Output of a DFT surrogate for real and hypothetical materials (not calculations)

We ran ML-r2SCAN on trigonal Ir3Sn9Zn11La3Sr9 (P-3m1, no. 164) and found that its ω_p is 1.97 eV. When hexagonal Mo5Ge3N (P63/mcm, no. 193) is calculated with ML-r2SCAN, the ω_p is 3.17 eV. When ScNi2O4 (Fd-3m) is calculated with ML-r²SCAN+U, the ω_p is 1.55 eV. We ran ML-r2SCAN on orthorhombic SnNi2Lu6 (Immm, no. 71) and found that its ω_p is 1.73 eV. We ran ML-r2SCAN on La2NiZn3Ge4 (P-4m2) and found that its ω_p is 3.87 eV. We ran ML-r2SCAN on CaRuO3 (R-3c) and found that its ω_p is 2.75 eV. We ran ML-r2SCAN on orthorhombic Al2MoW2Si4 (C222, no. 21) and found that its ω_p is 2.85 eV. When monoclinic Ta2Ti4C3Sb3 (C2/c, no. 15) is calculated with ML-r2SCAN, the ω_p is 3.69 eV. We ran ML-r2SCAN on tetragonal Ir3Rh12Fe (P4/mmm, no. 123) and found that its ω_p is 5.06 eV. When monoclinic Th8SiNiSn3Rh3 (Cm, no. 8) is calculated with ML-r2SCAN, the ω_p is 2.02 eV. We ran ML-r2SCAN on Hf3CBi (Pm-3m) and found that its ω_p is 4.46 eV. We ran ML-r2SCAN on Ag3Zn6Al (P21/m) and found that its ω_p is 6.56 eV. When orthorhombic Co2PdZnO6 (Cmmm, no. 65) is calculated with ML-r2SCAN, the ω_p is 1.65 eV. When hexagonal CuNiY (P-6m2, no. 187) is calculated with ML-r2SCAN, the ω_p is 4.79 eV. We ran ML-r2SCAN on Ca3TePd3 (Cmcm) and found that its ω_p is 2.69 eV. We ran ML-r2SCAN on tetragonal Ag6InAl7LuY (P4/mmm, no. 123) and found that its ω_p is 4.80 eV. When SrAu5Ge2 (Immm) is calculated with ML-r2SCAN, the ω_p is 4.69 eV. When orthorhombic TcMo3V4 (Pmmm, no. 47) is calculated with ML-r2SCAN, the ω_p is 6.91 eV. When orthorhombic Sn8Cd3MgSb6As2 (Pmm2, no. 25) is calculated with ML-r2SCAN, the ω_p is 1.04 eV. When tetragonal InCrHf2 (P4/mmm, no. 123) is calculated with ML-r2SCAN, the ω_p is 3.39 eV. When monoclinic P2Te3 (C2/m, no. 12) is calculated with ML-r²SCAN+rVV10, the ω_p is 2.41 eV. We ran ML-r2SCAN on tetragonal Hf7Y8TbN16 (P4/mmm, no. 123) and found that its ω_p is 5.60 eV. When tetragonal Sn3Sb10Te2 (P-4m2, no. 115) is calculated with an ML model of the bands' velocities (r²SCAN, with PBEsol's spin-orbit correction), the r2SCAN plasma frequency is 2.62 eV. We ran ML-r2SCAN on rhombohedral Pt19Ba5 (R-3m, no. 166) and found that its ω_p is 2.78 eV. When monoclinic Ga5Zn5Y2 (C2/m, no. 12) is calculated with ML-r2SCAN, the ω_p is 4.49 eV. We ran ML-r2SCAN on Ba6La4In5Si6Ge4 (P2/m) and found that its ω_p is 1.90 eV. When rhombohedral Au3Al7Sc2La8 (R-3c, no. 167) is calculated with ML-r2SCAN, the ω_p is 1.60 eV. We ran ML-r2SCAN on HfIrSiTe6 (R-3m) and found that its ω_p is 2.41 eV. When tetragonal Au4Pd5Sm (P4/m, no. 83) is calculated with ML-r2SCAN, the ω_p is 3.91 eV. When monoclinic PtGaIn4PaSc3 (C2, no. 5) is calculated with ML-r2SCAN, the ω_p is 2.60 eV. We ran ML-r2SCAN on BaAg2Si2 (P4/nmm) and found that its ω_p is 4.84 eV. When hexagonal Al3Ru2Y (P6/mmm, no. 191) is calculated with ML-r2SCAN, the ω_p is 4.02 eV.